Machine-learning estimates, not calculations

* β-silicon carbide, complex formed by substitutional Sn on the C site and a vanadium interstitial defect: ML-HSE (remark: shallow levels aren't counted) (+1/+2) defect level above the top of the valence band 1.35 eV